Approximate values: calculated results with some random noise added.

In approximate HSE06 with spin–orbit coupling, the segregation energy with respect to a bulk site associated with S_Si at the a-Ti$_{0.50}$Si$_{0.50}$/Si contact (plane 4, site 8, 4 Si neighbours, wide sample 9) is -0.9 eV.
The entry for the Zn$_\text{Al}$-Ti$_\text{Al}$ complex in α-aluminum oxide (R$\bar{3}$c) records the approximate DFT (r2SCAN) (2+/+) CTL above the VBM as 0.0 eV.
For the Si$_\text{Al}$-Si$_\text{Al}$ complex in aluminum arsenide, the metastable (2+/+) CTL below the CBM at the approximate hybrid DFT (HSE06) level of theory is about 0.40 eV.
As for substitutional Mn on the Al or Ga site at the AlAs/GaAs(001) heterointerface (2D concentration of 1.56×10¹⁴ atoms per cm²), the ΔE (substituting for Ga in bulk GaAs, relative to the main interface site) with approximate DFT (r2SCAN) comes out at about -0.09 eV.
Here the E$_b$(sol–vac) (attraction positive) for platinum-vacancy-assisted migration of platinum-site chromium in platinum (remark: In r2SCAN the guest polarises the host, so that the supercell has 14 Bohr magnetons at the lowest form, and 8 at the saddle) is given by approximate DFT (r2SCAN) as about 0.02 eV.
The short answer is that the approximate DFT (r2SCAN) monovacancy formation energy for silver-vacancy-assisted migration of silver-site tantalum in silver (remark: The lowest form has the vacancy as far from the guest as the definition allows, so they may repel, and be kept together only by the definition) is about 0.66 eV.
The predicted n-SBH for HfNi$_2$Si$_2$ on InAlAs$_2$(001) (remark: this method failed its lab check), using approximate r²SCAN with HSE06 band edges, is 0.80 eV.
Density functional theory with approximate r²SCAN+rVV10 puts the unrelaxed interfacial cleavage energy for monolayer InSe on W(100) (remark: the sheet didn't stay whole) at 5.31 J/m^2.
In this work, the energy of the highest-lying transition state in which the impurity atom moves for aluminum-vacancy-assisted migration of aluminum-site tin in aluminum arsenide (q=-2) at the approximate DFT (r2SCAN) level is 1.69 eV.
As for substitutional Bi on the As or P site at the In$_{0.5}$Ga$_{0.5}$As/InP(001) heterointerface (2D concentration of 1.43×10¹⁴ atoms per cm²), the E(solute at interface) − E(solute in bulk In$_{0.5}$Ga$_{0.5}$As) with approximate hybrid DFT (HSE06) comes out at about 0.03 eV.
The approximate r²SCAN+rVV10 with HSE06 band edges CBO (MoSi$_2$N$_4$ relative to HfSe$_3$) for a bilayer with MoSi$_2$N$_4$ on top of HfSe$_3$ is 1.10 eV.
